ML-DFT (r2SCAN) gives TaSn2 on c-BN(001) a γ_int of 4.40 J m⁻².

ML-r²SCAN+rVV10 with HSE06 band edges gives CuAu(101) on orthorhombic perovskite-type YAlO₃(001) an n-type SBH of 3.84 eV.